Within ML-HSE06, Ga-site vanadium in AsGa [No. 216] (remark: further charges may be stable) is found to have a (0/-1) CTL above the VBM of 1.23 eV.

Within ML-r²SCAN, amorphous Hf43La25Zr22Si10 oxide (remark: a learned potential made the glass) is found to have an ε(0) of 19.9.

cubic Ir(111)/tetragonal CuGaSe2(101) was studied in ML-r2SCAN+rVV10 with HSE06 band edges (remark: this method failed a lab check), where its n-SBH equals 0.63 eV.

a-SiC2.333 (2.555 g/cm3) was studied in ML-r2SCAN+rVV10 (remark: a learned potential made the glass), where its energy of formation equals 0.50 eV atom⁻¹.

Interstitial Rb in RbYS2 [R-3m] was studied in ML-HSE06 (remark: further charges may be stable), where its (+1/0) CTL above the VBM equals 3.24 eV.

RbK2HgCl5 [I4/mcm] was studied in ML-r2SCAN+rVV10, where its electron effective mass equals 0.66 m0.

Within ML-HSE06+SOC, GaAs/AlAs0.125P0.875 on GaAs(110) (remark: this method failed a lab check) is found to have a CBO (AlAs0.125P0.875 − GaAs) of -0.18 eV.

Within ML-r2SCAN and HSE06, CK3NaO3SSe [No. 157] is found to have a static relative permittivity of 5.70.

CsS4Ti [No. 36] was studied in ML-r²SCAN, where its ε_elec from r2SCAN equals 5.65.

Within ML-r2SCAN+U, Br3Cl3Mn15O20 [No. 62] is found to have an electron effective mass of 4.9 m0.

Zn in an interstitial position in lisiguangite (BiCuPtS3) (under the most favorable growth conditions for the defect) was studied in ML-r2SCAN with HSE06 band edges (remark: further charges may be stable), where its defect formation energy with EF halfway between the VBM and CBM equals 2.01 eV.

AlAu2La6 [No. 71] was studied in ML-r²SCAN, where its estimated VBM–CBM gap equals 0.00 eV.

Within ML-r²SCAN, Ag4Fe2Y(211) surface [No. 139] is found to have a work function Φ of 3.92 eV.

Within ML-r²SCAN, VMoPd [P4/nmm] (remark: without LO-TO splitting) is found to have a highest phonon wavenumber at q = 0 (without LO–TO splitting) of 303 cm⁻¹.

Within ML-r²SCAN, Be2Nb2O8Zn [No. 2] is found to have a K0 of 170 GPa.

Within an ML model of an optimally tuned hybrid with spin-orbit coupling, AlCDyO [No. 166] (remark: 4f levels left out) is found to have an estimated VBM–CBM gap of 1.43 eV.

amorphous Si65Al25Sr10 oxide was studied in ML-r²SCAN (remark: a learned potential made the glass), where its estimated electronic band gap taking tail states into account equals 4.58 eV.

F12MnTa2(001) surface [No. 2] (from the bulk band edges) was studied in ML-r2SCAN+U+rVV10, where its E_vac − E_VBM equals 8.70 eV.

amorphous zirconium aluminum hafnium oxide (Zr0.38Al0.39Hf0.23O1.805) was studied in ML-r2SCAN+rVV10 (remark: a learned potential made the glass), where its mass per unit volume equals 5.79 g/cm^3.

Si-site B in Mg2P4SiSn [No. 82] was studied in ML-r2SCAN with HSE06 band edges (remark: further charges may be stable), where its (0/-1) CTL above the VBM equals 0.36 eV.

BaBiFS2 [No. 129] (at a temperature of 300 K) was studied in ML-r2SCAN+rVV10, where its lattice thermal conductivity κl in the absence of isotopic disorder equals 2.52 W/m·K.

Within an ML model of a learned potential, amorphous Ta93Mg7 oxynitride with 38% N is found to have a density (d) of 6.09 g/cm^3.

Ag6CuLi12(10-11) surface [No. 148] was studied in ML-r²SCAN, where its surface energy equals 0.66 J/m^2.

The neutral Nb vacancy in B8Ir6Nb7 [No. 6] (Nb-rich limit) was studied in ML-r²SCAN, where its formation enthalpy equals 2.62 eV.